# Surrogate-model predictions for materials that may not exist (not simulated directly)

## amorphous Si88Na12 oxynitride with 50% N
ML-r²SCAN results
remark: a learned potential made the glass
dielectric constant κ (static): 6.67

## amorphous C46W44Hf10 oxide
ML-r²SCAN results
remark: a learned potential made the glass
dielectric constant κ (static): 8.1

## amorphous Ga10In36Te54
ML-r²SCAN results
remark: a learned potential made the glass
dielectric constant κ (static): 20.1

## amorphous Si0.74Zr0.26OxNy (N/(N+O) = 0.06)
ML-r²SCAN results
remark: a learned potential made the glass
dielectric constant κ (static): 6.70

## amorphous Mo53N47 (density 2.854 g/cm³)
ML-r²SCAN results
remark: a learned potential made the glass
dielectric constant κ (static): 16.5

## amorphous Ti0.57Pb0.43O1.57
ML-r²SCAN results
remark: a learned potential made the glass
dielectric constant κ (static): 27.3

## amorphous Hf63La31Sc6 oxide
ML-r²SCAN results
remark: a learned potential made the glass
dielectric constant κ (static): 21.1

## amorphous Al70Ti17Sr13 oxide
ML-r²SCAN results
remark: a learned potential made the glass
dielectric constant κ (static): 11.0

## amorphous Si74Se26
ML-r²SCAN results
remark: a learned potential made the glass
dielectric constant κ (static): 11.1

## amorphous Si0.75Sc0.25O1.875
ML-r²SCAN results
remark: a learned potential made the glass
dielectric constant κ (static): 6.02

## amorphous Zr0.54Nb0.46O2.23
ML-r²SCAN results
remark: a learned potential made the glass
dielectric constant κ (static): 23.5

## amorphous B63C37 at 2.230 g/cm³
ML-r²SCAN results
remark: a learned potential made the glass
dielectric constant κ (static): 14.2

## amorphous As21In68Te11
ML-r²SCAN results
remark: a learned potential made the glass
dielectric constant κ (static): 29.0

## amorphous Ca0.71Y0.29O1.145
ML-r²SCAN results
remark: a learned potential made the glass
dielectric constant κ (static): 15.1

## amorphous C0.37H0.36Si0.15N0.12 (density 2.296 g/cm³)
ML-r²SCAN results
remark: a learned potential made the glass
dielectric constant κ (static): 7.10

## amorphous Zr0.5Sc0.28Al0.22O1.75
ML-r²SCAN results
remark: a learned potential made the glass
dielectric constant κ (static): 19.7